Machine-learning estimates, not calculations

{"compound": "orthorhombic Pt3Ge2(001) deposited on cubic La(111)", "method": "ML-predicted r²SCAN+rVV10", "work per unit area to separate the interface into two free surfaces [J/m^2]": 3.08}
{"compound": "A15 Nb3Te(111) deposited on orthorhombic BaPdS2(110)", "method": "ML-predicted r²SCAN+rVV10", "remark": "this method failed a lab check: work of separation", "work per unit area to separate the interface into two free surfaces [J/m^2]": 2.21}
{"compound": "orthorhombic CoGe2(110) deposited on hexagonal GaS(0001)", "method": "ML-predicted r²SCAN+rVV10", "remark": "this method failed a lab check: work of separation", "work per unit area to separate the interface into two free surfaces [J/m^2]": 0.64}
{"compound": "hexagonal MgB2(10-11) deposited on bcc Ta(111)", "method": "ML-predicted r²SCAN+rVV10", "work per unit area to separate the interface into two free surfaces [J/m^2]": 3.58}
{"compound": "fcc Ag(111) deposited on hexagonal TiB2(10-11)", "method": "ML-predicted r²SCAN+rVV10", "work per unit area to separate the interface into two free surfaces [J/m^2]": 2.15}
{"compound": "P4/nmm LaCuOS(001) on Ibam SiS2(110)", "method": "ML-predicted r²SCAN+rVV10", "work per unit area to separate the interface into two free surfaces [J/m^2]": 0.51}
{"compound": "P-62m Pt2Ge(11-21) on Pm-3m SrHg(111)", "method": "ML-predicted r²SCAN+rVV10", "work per unit area to separate the interface into two free surfaces [J/m^2]": 2.13}
{"compound": "hexagonal Zr5Si3(10-10) deposited on α-Ti3AlC2(0001)", "method": "ML-predicted r²SCAN+rVV10", "work per unit area to separate the interface into two free surfaces [J/m^2]": 4.06}
{"compound": "Im-3m Nb(110) on P4/nmm SnO(001)", "method": "ML-predicted r²SCAN+rVV10", "remark": "this method failed a lab check: work of separation", "work per unit area to separate the interface into two free surfaces [J/m^2]": 1.47}
{"compound": "D03 LaMg3(111) deposited on orthorhombic RbO(011)", "method": "ML-predicted r²SCAN+rVV10", "remark": "this method failed a lab check: work of separation", "work per unit area to separate the interface into two free surfaces [J/m^2]": 1.06}
{"compound": "I41/amd Sn(100) on P63/mcm Sc5Ge3(10-10)", "method": "ML-predicted r²SCAN+rVV10", "work per unit area to separate the interface into two free surfaces [J/m^2]": 2.12}
{"compound": "hexagonal NbSi2(10-10) deposited on cubic CsPbBr3(110)", "method": "ML-predicted r²SCAN+rVV10", "remark": "this method failed a lab check: work of separation", "work per unit area to separate the interface into two free surfaces [J/m^2]": 1.06}